Estimates from a network trained on simulations (not simulated directly).

compound & space group & case & method & remark & result \\
\hline
Si14S4Te62Ge20 glass & - & - & an ML model of a learned potential & - & specific mass 4.72 g/cm^3 \\
titanium & P63/mmc & isolated Ru impurity & ML-r2SCAN & - & solution energy E_sol (elemental solute reference) -0.23 eV \\
Pnnm CuSe2(101) on Pmna PdP2O6(010) & - & - & ML-r2SCAN+rVV10 with HSE06 band edges & this method failed a lab check & ΦBn 1.82 eV \\
TiSi4Mo10 & Pm & - & ML-r2SCAN & - & intraband plasma frequency 4.02 eV \\
In2NaSbAs & Pmmn & - & ML-PBEsol & - & shear modulus μ 15.7 GPa \\
hexagonal AlN(0001)A with a fcc Co(110) overlayer, fit 2 & - & - & ML-r2SCAN+rVV10 with HSE06 band edges & this method failed a lab check & ΦBn 3.06 eV \\
RuO7N2 & Immm & - & ML-r2SCAN+rVV10 & - & electron effective mass m* 3.2 m_e \\
CuBaS & P213 & (100) slab & ML-r2SCAN & - & r²SCAN adsorption energy of F -2.49 eV \\
50SiO2–36.4SrO–13.6Al2O3 glass (mol%) & - & - & an ML model of a learned potential & - & specific mass 3.19 g/cm^3 \\
W3V2Sb & C2/m & - & ML-r2SCAN & - & E_f 0.04 eV atom⁻¹ \\
ScGa2 in contact with 6H-SiC(0001) & - & - & ML-r2SCAN with HSE06 band edges & this method failed a lab check & ΦBn 0.96 eV \\
β-AlGaO3/β-AlIn0.25Ga0.75O3 heterojunction on a (001) β-Al0.75In0.25GaO3 substrate & - & - & an ML model of a dielectric-dependent hybrid + spin-orbit coupling & this method failed a lab check & conduction band lineup (β-AlIn0.25Ga0.75O3 measured from β-AlGaO3) -0.36 eV \\
Ta9Si2B9 & Cmmm & - & ML-r2SCAN & - & B0 282 GPa \\
46Al2O3–54SiO2 glass (mol%) & - & - & ML-r2SCAN+rVV10 & a learned potential made the glass & Young's modulus E 111 GPa \\
In0.1875Ga0.8125As0.1875Sb0.8125/AlGaSb (Al fraction 0.5625) heterojunction on a (001) InP substrate & - & - & ML-HSE06 + spin-orbit coupling & this method failed a lab check & conduction band lineup (Al0.5625Ga0.4375Sb measured from In0.1875Ga0.8125As0.1875Sb0.8125) 0.26 eV \\
SnMgAg2S4 & I-42m & - & ML-r2SCAN+rVV10 & - & directionally averaged lattice thermal conductivity κl at 300 K for a monoisotopic composition (Peierls–Boltzmann equation, r2SCAN) 0.90 W/mK \\
ordered K2W1.5Mo1.5O10 & P21/m & - & ML-r2SCAN & - & E_f -2.30 eV atom⁻¹ \\
Ba3AlAsS7 & Pnma & - & ML-r2SCAN+rVV10 & - & E_f -1.64 eV atom⁻¹ \\
Si66N27O7 glass (2.441 g/cm3) & - & - & ML-r2SCAN+rVV10 & a learned potential made the glass & formation energy -0.62 eV atom⁻¹ \\
LaPd2Au & Pmma & (012) surface & ML-r2SCAN & - & E_surf 1.09 J/m^2 \\
1L SnSe2 contacted by TiTe2 & - & - & ML-r2SCAN+rVV10 with HSE06 band edges & this method failed a lab check & ΦBn 0.21 eV \\
73.4SiO2–26.6Y2O3 glass (mol%) & - & - & an ML model of a learned potential & - & specific mass 3.55 g/cm^3 \\
monolayer arsenene on Pt(100) & - & - & ML-r2SCAN+rVV10 with HSE06 band edges & this method failed a lab check & ΦBn 0.92 eV \\
rhombohedral Bi2Te2S(0001) on an orthorhombic Bi2SiO5(100) substrate & - & - & ML-r2SCAN+rVV10 & this method failed a lab check & ideal work of separation 0.33 J/m^2 \\
1L PtTe2 contacted by Os(0001) & - & - & ML-r2SCAN+rVV10 with HSE06 band edges & this method failed a lab check & ΦBn 1.02 eV \\
β-PbF2(110) on a Td-WTe2(001) substrate & - & - & ML-r2SCAN+rVV10 & this method failed a lab check & ideal work of separation 0.30 J/m^2 \\
BaCs2O2 & P-3m1 & - & ML-r2SCAN & - & predicted Eg 1.65 eV \\
CoScTe & F-43m & (110) slab, from the bulk band edges & ML-r2SCAN & - & ionisation energy 3.71 eV \\
amorphous Sb59Sn31Hf10 oxide & - & - & ML-r2SCAN with HSE06's shift & a learned potential made the glass; this method failed a lab check & predicted Tauc optical gap 2.81 eV \\
WMo2CrSe12 & Amm2 & - & ML-r2SCAN & - & ion-clamped dielectric constant 10.8 \\
sodium trisilicate & P-421m & (001) slab & ML-r2SCAN & - & E_surf 0.61 J/m^2 \\
(Pm,Te)Ox-inserted amorphous SiO2/HfO2 (inserted cations: 75% Pm, 25% Te) & - & - & ML-r2SCAN & a learned potential made the glass; this method failed a lab check; the HfO2 is largely crystalline & change in threshold voltage -0.529 V \\